Estimates for ideal, clean interfaces

compound  functional  remark  result
monoclinic Al2O3(100) covered by orthorhombic Y3Ge5(011)  surrogate r2SCAN+rVV10  this method failed a lab check: work of separation  ideal work of separation (W_sep) 0.72 J m-2
tetragonal Fe2B(001) covered by γ-Ni(100)  surrogate r2SCAN+rVV10  -  ideal work of separation (W_sep) 5.25 J m-2
Fm-3m Al(110) on R-3c LaCuO3(11-20)  surrogate r2SCAN+rVV10  -  ideal work of separation (W_sep) 4.54 J m-2
F-43m Li2AgSb(100) on Imm2 SrSi6N8(100)  surrogate r2SCAN+rVV10  -  ideal work of separation (W_sep) 1.45 J m-2
tetragonal Mo5Ge3(100) covered by hexagonal LiPd(0001)  surrogate r2SCAN+rVV10  -  ideal work of separation (W_sep) 2.48 J m-2
tetragonal WB(001) covered by cubic RuAl(100)  surrogate r2SCAN+rVV10  -  ideal work of separation (W_sep) 5.94 J m-2
chalcopyrite MgGeP2(001) covered by tetragonal TaP(101)  surrogate r2SCAN+rVV10  this method failed a lab check: work of separation  ideal work of separation (W_sep) 2.7 J m-2
cubic Co2MnGa(111) covered by monoclinic Ni3Sn4(001)  surrogate r2SCAN+rVV10  -  ideal work of separation (W_sep) 3.43 J m-2
cubic SrO(100) covered by hexagonal YSi2(10-11)  surrogate r2SCAN+rVV10  this method failed a lab check: work of separation  ideal work of separation (W_sep) 0.73 J m-2
monoclinic BiO2(100) covered by tetragonal TiGa3(112)  surrogate r2SCAN+rVV10  this method failed a lab check: work of separation  ideal work of separation (W_sep) 2.14 J m-2
Ce(001)–N-terminated MoN(11−20) interface  surrogate r2SCAN+rVV10  this method has passed no lab check, and failed one on pairs that react  separation work 3.46 J m-2
hexagonal Nb3Te4(10-10) covered by tetragonal Cr5B3(001)  surrogate r2SCAN+rVV10  -  ideal work of separation (W_sep) 2.84 J m-2
K(110)–Si-terminated Mo5Si3(110) interface  surrogate r2SCAN+rVV10  this method has passed no lab check, and failed one on pairs that react  separation work 1.09 J m-2
hexagonal Nb3Se4(10-10) covered by orthorhombic Nb3B4(101)  surrogate r2SCAN+rVV10  -  ideal work of separation (W_sep) 2.16 J m-2
monoclinic Ir4Si5(001) covered by face-centered cubic Al(100)  surrogate r2SCAN+rVV10  -  ideal work of separation (W_sep) 2.86 J m-2
B1 HoS(100) covered by orthorhombic Ru5Si3(110)  surrogate r2SCAN+rVV10  -  ideal work of separation (W_sep) 2.62 J m-2